Task: estimate the ML-DFT-HSE06 result for the lithium cobalt oxide Li2CoO2 [Ibca].
Answer: estimated E_g 3.83 eV

Q: What does ML-DFT-r2SCAN give for WB2 on BP(001)?
A: The interface energy E_int is 2.03 J m-2.

Q: What does ML-r²SCAN+rVV10 give for C2H8N5O3P [P2_1/c]?
A: The hole effective mass is 7.9 m_e.

Q: What does ML-DFT-r2SCAN give for Bi dissolved in Co at 700 K?
A: The free energy change per solute atom on segregation from the bulk to grain boundaries is -1.06 eV.